Estimates for ideal, clean interfaces

| Formula | Method | Remark | Work of separation [J m⁻²] |
|---|---|---|---|
| Pm-3m K3OI(100) on Fm-3m PbTe(100) | surrogate r2SCAN+rVV10 | - | 0.81 |
| RuAl (110) on a thortveitite-structured Y<sub>2</sub>Si<sub>2</sub>O<sub>7</sub> (111) substrate | surrogate r2SCAN+rVV10 | this method failed a lab check: a work of adhesion's change between two substrates | 1.02 |
| Fd-3m ZrW2(110) on Cmcm La3TaO7(001) | surrogate r2SCAN+rVV10 | this method failed a lab check: work of separation | 2.3 |
| R-3m Y<sub>2</sub>C (0001) grown on Pm-3m HoHg (100) | surrogate r2SCAN+rVV10 | - | 2.35 |